## trigonal Ta₂₀Ag₄Au₆C₅N₅ (#164)
ML-r2SCAN results
ΔH_f: -0.61 eV atom⁻¹

## tribarium silicate (112)/bismuth oxyiodide (001) heterostructure
ML-r2SCAN+rVV10 with HSE06 band edges results
valence-band offset (Ba₃SiO₅ minus BiOI): 2.06 eV

## glassy S₀.₅₅As₀.₁₈Ta₀.₁₇Se₀.₁
ML-r2SCAN+rVV10 results
remark: a learned potential made the glass
mass density ρ_m: 4.46 g/cc

## rhombohedral SrSbTiFeO₆ (#146)
ML-r2SCAN+U results
remark: without LO-TO splitting
maximum zone-center phonon frequency (no LO-TO splitting): 755 cm^-1

## SbTl on amorphous HfSiO4
ML-r2SCAN results
remark: a learned potential made the glass
rigid work of separation: 0.23 J m⁻²

## Fe(110) on Ta-ended TaB2(0001) (aluminium diboride structure)
ML-r2SCAN+rVV10 results
remark: this method failed a lab check
work of separation (WoS): 5.37 J m⁻²

## SrZr0.75Hf0.25O3/Sr0.5Pb0.5HfO3 on SrHf0.75Ti0.25O3(001)
an ML model of a dielectric-dependent hybrid with spin–orbit coupling results
remark: this method failed a lab check
conduction-band offset (Sr₀.₅Pb₀.₅HfO₃ minus SrZr₀.₇₅Hf₀.₂₅O₃): -0.57 eV

## trigonal SrMgAu₂Si₂ (#164)
ML-r2SCAN results
shear elastic modulus: 40.9 GPa

## MnP-type palladium monosilicide (111)–AgMg(110) interface
ML-r2SCAN+rVV10 results
remark: this method failed a lab check
work of separation (WoS): 2.18 J m⁻²

## glassy silicon yttrium aluminum oxynitride (Y/(Si+Y+Al) = 0.32, Al/(Si+Y+Al) = 0.28, N/(N+O) = 0.06)
ML-HSE06 results
remark: a learned potential made the glass
estimated electronic band gap taking tail states into account: 5.06 eV

## CuPd(110) on KBr(110) (rock salt structure)
ML-r2SCAN+rVV10 with HSE06 band edges results
n-type SBH: 2.36 eV

## glassy Ge₀.₅₄Lu₀.₃₂Al₀.₀₉Nb₀.₀₅O₁.₈₂
ML-r2SCAN results
remark: a learned potential made the glass
static dielectric constant ε_0: 10.6

## orthorhombic Cs₂RbPO₄ (#44)
ML-r2SCAN results
conduction-band effective mass: 0.46 m₀

## NaHf3O6 (C2/m)
ML-r2SCAN results
shear elastic modulus: 48.4 GPa

## amorphous Si51Lu49 oxide
an ML model of a learned potential results
ρ_mass: 4.10 g/cc

## rutile-type magnesium fluoride (110)–palladium(001) interface
ML-r2SCAN+rVV10 results
remark: this method failed a lab check
work of separation (WoS): 0.64 J m⁻²

## trigonal CaZnNi₂₀P₆ (#164)
ML-r2SCAN results
electrical resistivity at 300 K: 37.4 μΩ·cm

## Ge₀.₄₃₇₅Si₀.₅₆₂₅/Si₀.₈₇₅Ge₀.₀₃₁₂₅Sn₀.₀₉₃₇₅ on a (001) Si₀.₈₄Ge₀.₁₆ substrate
ML-HSE06 with spin–orbit coupling results
remark: this method failed a lab check
valence-band offset (Si₀.₅₆₂₅Ge₀.₄₃₇₅ minus Si₀.₈₇₅Ge₀.₀₃₁₂₅Sn₀.₀₉₃₇₅): 0.04 eV

## trigonal Ba₂FeTaO₆ (#164)
ML-r2SCAN results
ε(0): 40.8

## orthorhombic Sr₂Fe₂O₅ (#55)
ML-r2SCAN+U and HSE06 results
ε(0): 19.0

## Zr₃Rh/amorphous zirconia stack, interfacial oxygen 4.5 nm⁻²
ML-r2SCAN results
remark: a learned potential made the glass; this method failed a lab check
eWF: 3.58 eV

## monoclinic Li₃Ba₂TaN₄ (#15), (001) surface plane
ML-r2SCAN results
γ_surf: 0.83 J m⁻²

## tetragonal ScNi₂Al₂C (#139)
ML-PBEsol results
shear elastic modulus: 64 GPa

## cubic InSc₇Sb₈ (#216), Sb vacancy migration, ion charge: -3, path: the easiest
ML-r2SCAN+rVV10 on a learned potential's paths results
migration barrier E_m: 1.56 eV

## ScYPd4Al2 (P4/mmm)
ML-r2SCAN results
K_0: 130 GPa

## InPS₄(100) deposited on Bi₂Te₂Se(0001)
ML-r2SCAN+rVV10 results
remark: this method failed a lab check
work of interfacial separation: 0.17 J m⁻²

## glassy Si₀.₉₇B₀.₀₃O₁.₉₉
ML-r2SCAN with HSE06's shift results
remark: a learned potential made the glass; this method failed a lab check
estimated E_Tauc: 8.11 eV

## orthorhombic Mg₂CrTc₂O₁₂ (#32)
ML-r2SCAN results
electronic dielectric permittivity ε_el (r2SCAN meta-GGA): 2.96

## 1L WSSe (Se side down) on a cobalt(0001) electrode
ML-r2SCAN+rVV10 with HSE06 band edges results
remark: this method failed a lab check
n-type SBH: 0.87 eV

## glassy Al₀.₆₃Ta₀.₁₉Si₀.₁₈O₁.₇₈
an ML model of a learned potential results
ρ_mass: 3.90 g/cc

## amorphous Zn47Se29Sn14Al10 oxide
ML-r2SCAN results
remark: a learned potential made the glass
static dielectric constant ε_0: 11.5

## rubidium trisulfide (100) deposited on tetragonal zirconia(100)
ML-r2SCAN+rVV10 results
remark: this method failed a lab check
work of interfacial separation: 0.68 J m⁻²